# Learned estimates of DFT results for real and hypothetical materials

| Compound | Symmetry | Case | Theory | Remark | Result |
|---|---|---|---|---|---|
| Ca$_3$Al$_3$NbSi$_2$O$_{14}$ | P321, no. 150 | Ho incorporated on the Al sublattice (Ho$_\text{Al}$) | ML-DD-RSH-CAM | further charges may be stable; 4f levels left out | transition level below conduction band (+1/0) 4.93 eV |
| MgPd$_2$Au | I4/mmm, no. 139 | - | ML-r²SCAN | - | Young's modulus 129 GPa |
| RhPtGa | Pnma, no. 62 | - | ML-r²SCAN | - | resistivity times mean free path along best axis 13.0 ×10⁻¹⁶ Ω m² |
| Zr$_6$MoNi | I4/mmm, no. 139 | - | ML-r²SCAN | - | lowest plasmon 15.7 eV |